## non-crystalline (ZnO)0.54(La2O3)0.27(In2O3)0.19
ML-r²SCAN+rVV10 results
remark: a learned potential made the glass
formation energy E_f: -2.4 eV atom⁻¹

## a-Fe61Sc15B24 (at.%)
ML-r2SCAN results
remark: a learned potential made the glass
formation energy E_f: -0.1 eV atom⁻¹